Estimated by a model fitted to DFT

According to ML-estimated HSE, a defect pair of a cobalt interstitial and substitutional tungsten on the zirconium site (Co_i–W_Zr) in m-ZrO2 (remark: shallow levels aren't counted) has an E(+5/+4) - E_VBM of 0.86 eV.
According to ML-estimated HSE, Li on Si's site next to P on Si's site in zinc-blende SiGe in F-43m (an ordered alloy) (remark: shallow levels aren't counted) has an E(−1/−2) - E_VBM of 0.6 eV.
At the ML-predicted HSE level, a defect pair of a sodium interstitial and substitutional zirconium on the hafnium site (Na_i–Zr_Hf) in HfO2 in Pca21 (remark: shallow levels aren't counted) shows an E(0/−1) - E_VBM of 5.69 eV.
At the ML-estimated HSE level, Mn on Ge's site next to N on O's site in alpha-quartz GeO2 in P3121 (remark: shallow levels aren't counted) shows an E(+1/0) - E_VBM of 1.83 eV.
According to ML-estimated HSE, a defect pair of a titanium monovacancy and substitutional chlorine on the oxygen site (VTi–ClO) in anatase TiO2 (remark: shallow levels aren't counted) has an E(+1/−1) - E_VBM of 1.88 eV.
According to estimated HSE, La on Si's site next to interstitial H in β-Si3N4 in P63/m (remark: shallow levels aren't counted) has an E(0/−2) - E_VBM of 4.23 eV.
At the estimated HSE level, a defect pair of an iron interstitial and bismuth on a lattice site (Fe_i–Bi_Si) in diamond cubic Si (remark: shallow levels aren't counted) shows an E(+2/+1) - E_VBM of 0.33 eV.
According to estimated HSE, a defect pair of substitutional vanadium on the silicon site and substitutional lithium on the silicon site in 4H-SiC (remark: shallow levels aren't counted) has an E(+1/0) - E_VBM of 0.14 eV.
According to ML-HSE, a defect pair of a lithium interstitial and substitutional oxygen on the nitrogen site (Li_i–O_N) in wurtzite AlN in P63mc (remark: shallow levels aren't counted) has an E(+2/0) - E_VBM of 4.1 eV.
At the surrogate HSE level, a defect pair of substitutional silicon on the oxygen site and substitutional potassium on the yttrium site (SiO–KY) in bixbyite Y2O3 (remark: shallow levels aren't counted) shows an E(0/−1) - E_VBM of 3.61 eV.
According to ML-HSE, a defect pair of substitutional lanthanum on the zirconium site and substitutional barium on the silicon site (LaZr–BaSi) in zircon (ZrSiO4) (remark: shallow levels aren't counted) has an E(+2/+1) - E_VBM of 0.1 eV.
At the ML-HSE level, a defect pair of a chromium interstitial and substitutional manganese on the aluminum site (Cr_i–Mn_Al) in corundum (Al2O3) (remark: shallow levels aren't counted) shows an E(0/−1) - E_VBM of 5.84 eV.